Estimated by a model fitted to DFT

Cu(111) on LaInO3(001) (orthorhombic perovskite structure) was studied in ML-r²SCAN+rVV10 (remark: this method failed a lab check: a work of adhesion's change between two substrates), where its reversible work per unit area to separate the interface into two free surfaces equals 1.34 J m⁻².
Within ML-r²SCAN+rVV10, monoclinic YNbO4 (010) on a cubic AlP (110) substrate is found to have a work per unit area to separate the interface into two free surfaces of 1.05 J m⁻².
Within ML-r²SCAN+rVV10, the interface between Re (0001) and Ta-terminated TaN (0001) (ε-TaN structure) (remark: this method has passed no lab check, and failed one on pairs that react) is found to have a reversible work per unit area to separate the interface into two free surfaces of 6.02 J m⁻².
Within ML-r²SCAN+rVV10, the interface between Ce (001) and NbO (110) (niobium monoxide type) (remark: this method has passed no lab check, and failed one on pairs that react) is found to have a reversible work per unit area to separate the interface into two free surfaces of 3.38 J m⁻².
Within ML-r²SCAN+rVV10, R-3m KPrTe2(10-14) on Fm-3m PbS(100) is found to have a work per unit area to separate the interface into two free surfaces of 0.45 J m⁻².
Within ML-r²SCAN+rVV10, hexagonal AuSn (10-11) on a trigonal SrMg2N2 (0001) substrate (remark: this method failed a lab check: work of separation) is found to have a work per unit area to separate the interface into two free surfaces of 1.22 J m⁻².
Pnma SrH2(011) on Pnnm CaCl2(010) was studied in ML-r²SCAN+rVV10, where its work per unit area to separate the interface into two free surfaces equals 0.69 J m⁻².
Pnnm NiSb2(101) on Pm-3m CoAl(100) was studied in ML-r²SCAN+rVV10, where its work per unit area to separate the interface into two free surfaces equals 3.66 J m⁻².
Within ML-r²SCAN+rVV10, triclinic HfZrO4 (101) [baddeleyite (-101)] on an orthorhombic SrCaSn (100) substrate is found to have a work per unit area to separate the interface into two free surfaces of 1.27 J m⁻².
Within ML-r²SCAN+rVV10, P-3m1 Ag2F(01-11) on Fm-3m SrSe(100) (remark: this method failed a lab check: work of separation) is found to have a work per unit area to separate the interface into two free surfaces of 0.99 J m⁻².
Within ML-r²SCAN+rVV10, monoclinic AlNbO4 (001) on a rhombohedral RbTbSe2 (11-20) substrate is found to have a work per unit area to separate the interface into two free surfaces of 0.56 J m⁻².
rhombohedral NaBiO3 (0001) on a tetragonal BiOI (001) substrate was studied in ML-r²SCAN+rVV10, where its work per unit area to separate the interface into two free surfaces equals 0.22 J m⁻².